ML-DFT-r2SCAN predicts that a neutral Si vacancy in monoclinic Al5Si2Sn10Pd2 (C2/c) (under silicon-rich conditions) has an E_form of 1.03 eV.
ML-DFT-r2SCAN predicts that a neutral Ga vacancy in trigonal AlGaLi2O4 (P-3m1) (under gallium-rich conditions) has an E_form of 9.54 eV.
ML-DFT-r2SCAN predicts that a neutral La vacancy in rhombohedral AgCuGa5La12 (R3m) (under lanthanum-rich conditions) has an E_form of 0.87 eV.
ML-DFT-r2SCAN gives a neutral O vacancy in Bi2Ti2O7 (Fd-3m) (O-rich) an E_form of 3.57 eV.
ML-DFT-r2SCAN gives a neutral O vacancy in rhombohedral Mg2SiTiO6 (R3) (under oxygen-rich conditions) an E_form of 6.35 eV.
ML-DFT-r2SCAN gives a neutral Cr vacancy in orthorhombic Cr5MoV6 (Cmmm) (under chromium-rich conditions) an E_form of 2.56 eV.
ML-DFT-r2SCAN gives a neutral N vacancy in orthorhombic Cs2SrN12 (Cmcm) (under nitrogen-rich conditions) an E_form of 0.72 eV.
ML-DFT-r2SCAN predicts that a neutral Ca vacancy in tetragonal Pt4Ir3CoCa2 (P-4m2) (under calcium-rich conditions) has an E_form of 4.25 eV.
ML-r²SCAN+U gives a neutral Sn vacancy in SnSbAsO5 (Pm) (Sn-rich) an E_form of 3.58 eV.
ML-r²SCAN+rVV10 gives a neutral As vacancy in cubic Y4As3 (I-43d) (under arsenic-rich conditions) an E_form of 4.27 eV.
ML-r²SCAN+rVV10 predicts that a neutral Cl vacancy in Si8Te21AsCl7 (F222) (Cl-rich) has an E_form of 2.71 eV.
ML-DFT-r2SCAN gives a neutral C vacancy in rhombohedral VCN2 (R-3m) (under carbon-rich conditions) an E_form of 0.35 eV.
ML-DFT-r2SCAN gives a neutral Hg vacancy in KBaHgSb (P4/nmm) (Hg-rich) an E_form of 0.72 eV.
ML-DFT-r2SCAN gives a neutral Te vacancy in tetragonal MgAg2GeTe4 (I-4) (under tellurium-rich conditions) an E_form of 1.82 eV.
ML-DFT-r2SCAN gives a neutral Y vacancy in orthorhombic SnNi2Y (Pnma) (under yttrium-rich conditions) an E_form of 3.37 eV.
ML-DFT-r2SCAN predicts that a neutral O vacancy in rhombohedral Zn2CaTeSe2O4 (R3) (under oxygen-rich conditions) has an E_form of 2.74 eV.
ML-r²SCAN+rVV10 predicts that a neutral Se vacancy in orthorhombic Sr4PSe2 (Cmcm) (under selenium-rich conditions) has an E_form of 5.02 eV.
ML-DFT-r2SCAN predicts that a neutral O vacancy in orthorhombic NbTiO4 (Aem2) (under oxygen-rich conditions) has an E_form of 5.75 eV.
ML-r²SCAN+rVV10 predicts that a neutral Cu vacancy in orthorhombic CuY4Te3 (Cmmm) (under copper-rich conditions) has an E_form of 0.68 eV.
ML-DFT-r2SCAN predicts that a neutral Y vacancy in orthorhombic YSbS (Pnma) (under yttrium-rich conditions) has an E_form of 5.76 eV.
ML-r²SCAN+D4 predicts that a neutral Se vacancy in Bi2Se3 (R-3m) (Se-rich) has an E_form of 1.87 eV.
ML-DFT-r2SCAN predicts that a neutral N vacancy in tetragonal SnMg2N (P42/mnm) (under nitrogen-rich conditions) has an E_form of 2.10 eV.
ML-DFT-r2SCAN gives a neutral Hf vacancy in monoclinic HfO2 (P21/c) (under hafnium-rich conditions) an E_form of 15.87 eV.
ML-r²SCAN+rVV10 gives a neutral Mn vacancy in monoclinic Ge4H20MnN4Te2 (C2/c) (under manganese-rich conditions) an E_form of 2.54 eV.
ML-DFT-r2SCAN predicts that a neutral B vacancy in V4BC3 (P63/mmc) (B-rich) has an E_form of 0.51 eV.
ML-DFT-PBEsol gives a neutral Ni vacancy in orthorhombic Ti6Ni9Si10 (Imm2) (under nickel-rich conditions) an E_form of 0.88 eV.
ML-DFT-r2SCAN gives a neutral O vacancy in monoclinic RuY2NaO6 (P21/c) (under oxygen-rich conditions) an E_form of 4.03 eV.
ML-r²SCAN+rVV10 predicts that a neutral Te vacancy in Er6In2Te3Se9 (R3m) (Te-rich) has an E_form of 1.94 eV.
ML-DFT-r2SCAN predicts that a neutral Mo vacancy in tetragonal MoCa4Cl5 (P4/mmm) (under molybdenum-rich conditions) has an E_form of 0.05 eV.
ML-DFT-r2SCAN predicts that a neutral Ge vacancy in triclinic ordered ZrGe0.125Si0.875 (P-1) (under germanium-rich conditions) has an E_form of 2.77 eV.
ML-DFT-r2SCAN predicts that a neutral Sn vacancy in trigonal Sn3Nb6C4 (P-31m) (under tin-rich conditions) has an E_form of 0.60 eV.
ML-r²SCAN+U gives a neutral Cr vacancy in ScCrF5 (I-4m2) (Cr-rich) an E_form of 1.98 eV.